Estimates for ideal, clean interfaces

{"formula": "ZrSi(010) grown on NiSi2(110)", "xc": "estimated r²SCAN+rVV10", "work of separation W_sep [J/m2]": 2.4}